ML-DFT (r2SCAN) gives CuTiP$_2$ (P6$_3$/mmc, No. 194) a shear modulus of 60 GPa.

ML-DFT (r2SCAN) predicts that Y6Si2O (P-4m2) has a shear modulus of 39 GPa.

ML-r2SCAN+rVV10 gives K$_3$SbTe$_4$ (I$\bar{4}$3m, No. 217) a shear modulus of 6 GPa.

ML-r2SCAN+rVV10 predicts that Pb$_3$MgCaSe$_6$ (C2, No. 5) has a shear modulus of 21 GPa.